Estimates from a network trained on simulations (not simulated directly).

Mo2GaNiO8 (#1) | ML-r2SCAN+U | bulk modulus 182 GPa
Pd2AuBi4 (R-3m) | ML-r2SCAN+rVV10 | bulk modulus 86 GPa